Surrogate-model predictions for known or invented materials.

Calculations on the Pt(100)/1L-arsenene contact with ML-r2SCAN+rVV10 yield a Wad (unrelaxed) of 2.29 J m-2.
Calculations on the Ni(111)/1L-PtS2 contact with ML-r2SCAN+rVV10 with HSE06 band edges (remark: this method failed a lab check) yield a barrier height ΦBn of 1.24 eV.
Calculations on amorphous Ni40W45La15 with ML-r²SCAN (remark: a learned potential made the glass; the modulus is about 15% above a fully relaxed glass's) yield an E of 101 GPa.
Calculations on SnHf/amorphous Al2O3, with 2 O/nm² at the interface with ML-r²SCAN (remark: a learned potential made the glass) yield a W_sep (unrelaxed) of 2.00 J m-2.
Calculations on Hg0.5Zn0.5S0.375Se0.625/Al0.25Ga0.75As0.875P0.125 on GaAs(110) with ML-HSE06 + spin-orbit coupling (remark: this method failed a lab check) yield a conduction band offset (Al0.25Ga0.75As0.875P0.125 relative to Hg0.5Zn0.5S0.375Se0.625) of 1.04 eV.
Calculations on Y2Mo2O7 [I212121] with ML-HSE yield an ε_inf of 5.49.
With ML-r²SCAN, we obtain for Mo solute in Ru at 750 K a free energy of solute segregation to grain boundaries of -0.15 eV.
With ML-r²SCAN, we obtain for the (001) facet of SrIrO4 [Pbcn, #60] a γ_surf of 0.64 J m-2.
Calculations on the Ga0.75Al0.25As/Al0.3125Ga0.6875As0.9375P0.0625 heterojunction (substrate: GaAs(001)) with ML-HSE06 + spin-orbit coupling (remark: this method failed a lab check) yield a conduction band offset (Al0.3125Ga0.6875As0.9375P0.0625 relative to Al0.25Ga0.75As) of 0.09 eV.
Calculations on Zr2Se(010)/Cu2SiS3(010), fit 2 with ML-r2SCAN+rVV10 with HSE06 band edges (remark: this method failed a lab check) yield a barrier height ΦBn of 1.25 eV.
With ML-r²SCAN, we obtain for BaSr3Mo4O16 [Cc] an ε_inf of 3.39.
With ML-PBE0, we obtain for CsEr2SbW2O12 [C2/c] a formation energy per atom of -2.57 eV atom⁻¹.
Calculations on Cr replacing Ti in Ti3Sn7O20 [Cmmm, #65] with ML-DD-RSH-CAM (remark: further charges may be stable) yield an E(−1/0) - E_VBM of 1.72 eV.
With ML-r²SCAN, we obtain for Re3NO [P-3m1, #164] a formation energy per atom of -0.47 eV atom⁻¹.
Calculations on Nb4Mo7Au6Si20 [I4/mmm, #139] with ML-r²SCAN yield a shear modulus G of 113 GPa.
With ML-r2SCAN+rVV10 with HSE06 band edges, we obtain for BiTi8O7(010)/CuCl(110) (remark: this method failed a lab check) a barrier height ΦBn of 1.05 eV.
Calculations on Ti5Si3(0001)/Cr3C2(001) with ML-r2SCAN+rVV10 (remark: this method failed a lab check) yield an interfacial work of separation of 4.47 J m-2.
Calculations on Li replacing Ca in Ca3SnO [Pm-3m, #221] with ML-HSE (remark: further charges may be stable) yield an E(−1/0) - E_VBM of 0.00 eV.
With ML-r2SCAN+U, we obtain for MnV(P2S7)2 [P1, #1] an electron effective mass m* of 3.1 m0.
With ML-r2SCAN+rVV10, we obtain for the (001) surface of NaIn2Ga [Pnma] a work function Φ of 3.50 eV.
With ML-r2SCAN+rVV10, we obtain for bilayer CuPd (remark: this method failed a lab check) a work of adhesion of 0.427 J m-2.
Calculations on Hf6Ge11Au4 [P2/m, #10] with ML-r²SCAN yield an intraband plasma frequency of 3.12 eV.
With ML-r²SCAN, we obtain for the (01-12) facet of Nd2Ru3Mg [R-3m, #166] a γ_surf of 1.37 J m-2.
With ML-r²SCAN, we obtain for crystalline IrW/amorphous ZrO2, with 4.5 O/nm² at the interface (remark: a learned potential made the glass; this method failed a lab check) a gate electrode EWF of 4.72 eV.
With ML-r²SCAN, we obtain for Mg5Ti6Sn [Cmmm, #65] an intraband plasma frequency of 1.83 eV.
Calculations on the (001) surface of MgSO3·2H2O [P21/c] (from the bulk band edges) with ML-r²SCAN yield an ionisation energy of 7.46 eV.
Calculations on the VRh/ZnO(10-10) interface with ML-r2SCAN with HSE06 band edges (remark: this method failed a lab check) yield a barrier height ΦBn of -0.12 eV.
With ML-r²SCAN, we obtain for the (130) facet of LaNiGa2 [Cmcm, #63] a work function Φ of 3.52 eV.
With ML-r²SCAN, we obtain for Pr3SrO [Pm-3m, #221] an intraband plasma frequency of 3.82 eV.
Calculations on the CoAl(110)–rutile-type TiO2(110) interface with ML-r2SCAN+rVV10 (remark: this method failed a lab check) yield an interfacial work of separation of 1.44 J m-2.
Calculations on the (0001) surface of LaFe3Ge2 [P63/mmc] with an ML model of the study of adsorption in HSE06 (starting from r2SCAN's structures) yield a HSE06-calculated hydrogen adsorption energy ΔE_H of -0.90 eV.
Calculations on Sc4P2S3 [C2/m, #12] with ML-r2SCAN+rVV10 yield a hole effective mass mh* of 0.46 m0.